crystal  method  remark  Young modulus [GPa]
amorphous As33In11Se56  ML-r2SCAN+rVV10  a learned potential made the glass  20.0
amorphous Co75Ga17K8  ML-r2SCAN meta-GGA  a learned potential made the glass; the modulus is about 15% above a fully relaxed glass's  89
MgSnS glass (atomic ratio Mg:Sn:S = 66:20:14)  ML-r2SCAN+rVV10  a learned potential made the glass  48.8
Y31Sc7.1Ti1.6O60.3 glass  ML-r2SCAN+rVV10  a learned potential made the glass  117
amorphous Sr26Zn14Te60  ML-r2SCAN+rVV10  a learned potential made the glass  28.4
Hf–Sr–O–N glass (32 at.% Hf, 5.2 at.% Sr, 50.3 at.% O and 12.6 at.% N)  ML-r2SCAN+rVV10  a learned potential made the glass  134
GeSbTeSe glass (atomic ratio Ge:Sb:Te:Se = 12:29:39:20)  ML-r2SCAN+rVV10  a learned potential made the glass  20.6
Ge20.74Te12.04Sc0.67O66.56 glass  ML-r2SCAN+rVV10  a learned potential made the glass  50.9
amorphous Nb44La40Al16 oxide  ML-r2SCAN+rVV10  a learned potential made the glass  83
amorphous Fe47Ni37B16  ML-r2SCAN meta-GGA  a learned potential made the glass; the modulus is about 15% above a fully relaxed glass's  148
Ba18.6Zr11.1Hf9.9O60.5 glass  ML-r2SCAN+rVV10  a learned potential made the glass  69
Ge18.3Zn13.3Ga7.4O61 glass  ML-r2SCAN+rVV10  a learned potential made the glass  79
GaAsTeSe glass (atomic ratio Ga:As:Te:Se = 25:19:27:29)  ML-r2SCAN+rVV10  a learned potential made the glass  26.3
Al–B–O–N glass (21.3 at.% Al, 21.3 at.% B, 44.8 at.% O and 12.6 at.% N)  ML-r2SCAN+rVV10  a learned potential made the glass  117
Ta20.1Al11.8O68.1 glass  ML-r2SCAN+rVV10  a learned potential made the glass  100
InGeSe glass (atomic ratio In:Ge:Se = 27:34:39)  ML-r2SCAN+rVV10  a learned potential made the glass  41.5
amorphous Si45Zr32B13La10 oxynitride with 42% N  ML-r2SCAN+rVV10  a learned potential made the glass  115
Ti17.8K17.8Mg10O54.4 glass  ML-r2SCAN+rVV10  a learned potential made the glass  55
amorphous La46Si33Al21 oxide  ML-r2SCAN+rVV10  a learned potential made the glass  82
SiN0.333 glass (density 2.512 g/cm³)  ML-r2SCAN+rVV10  a learned potential made the glass  145
amorphous Ni50Y31Hf19  ML-r2SCAN meta-GGA  a learned potential made the glass; the modulus is about 15% above a fully relaxed glass's  64
Al31Hf5.7Ta1.5O61.8 glass  ML-r2SCAN+rVV10  a learned potential made the glass  158
SbBTeSe glass (atomic ratio Sb:B:Te:Se = 10:28:7:55)  ML-r2SCAN+rVV10  a learned potential made the glass  20.8
amorphous Si53Al19Y18Zr10 oxynitride with 11% N  ML-r2SCAN+rVV10  a learned potential made the glass  104
Al–B–Si–O–N glass (19.5 at.% Al, 15.2 at.% B, 8.7 at.% Si, 31.2 at.% O and 25.5 at.% N)  ML-r2SCAN+rVV10  a learned potential made the glass  146
amorphous Ti58Ba28La14 oxide  ML-r2SCAN+rVV10  a learned potential made the glass  74
Ta24.3Zn3.3Hf2.7O69.6 glass  ML-r2SCAN+rVV10  a learned potential made the glass  97
InGeSe glass (atomic ratio In:Ge:Se = 34:16:50)  ML-r2SCAN+rVV10  a learned potential made the glass  34.5
Si25.1Ge5.1Al3.7O66 glass  ML-r2SCAN+rVV10  a learned potential made the glass  65
Nb9.1Ta9.1Ti7Te5.2O69.7 glass  ML-r2SCAN+rVV10  a learned potential made the glass  80
AlSiAsSe glass (atomic ratio Al:Si:As:Se = 11:24:26:39)  ML-r2SCAN+rVV10  a learned potential made the glass  28.5
non-crystalline CoZrB (atomic ratio Co:Zr:B = 69:17:14)  ML-r2SCAN meta-GGA  a learned potential made the glass; the modulus is about 15% above a fully relaxed glass's  149